- ordered Al0.25In0.375Ga0.375V(001) (Pmmm, #47): ML-DFT-r2SCAN E_ads(N) from r2SCAN -0.95 eV
- Ga25Si3Ge5Pd2 (P4/mmm), (001) surface: ML-RPBE CO adsorption energy using the revised PBE functional of Hammer, Hansen and Nørskov -0.16 eV
- Mg5Co3Ca2(010) (C2/c, #15): an ML model of the study of adsorption in HSE06 (starting from r²SCAN's structures) energy of fluorine adsorption with the Heyd–Scuseria–Ernzerhof (HSE06) functional -2.48 eV
- Pt2YSrP2(10-12) (P-3m1, #164): an ML model of the study of adsorption in HSE06+D4 (starting from r²SCAN's structures) ΔE_N* (HSE06+D4) 0.29 eV
- Sc4Sb2O(001) (I4/mmm, #139): ML-DFT-r2SCAN E_ads(H) from r2SCAN 0.06 eV
- Bi2Ni4C(111) (Fd-3m, #227): an ML model of the study of adsorption in HSE06+D4 (starting from r²SCAN's structures) ΔE_ads(CO) at the HSE06-D4 level -1.81 eV
- GaTc4Ge3(001) (P4/mmm, #123): an ML model of the study of adsorption in HSE06+D4 (starting from r²SCAN's structures) ΔE_H* (HSE06+D4) -0.55 eV
- DyAgSi (Pnma), (101) surface: ML-RPBE OH adsorption energy using the revised PBE functional of Hammer, Hansen and Nørskov -1.88 eV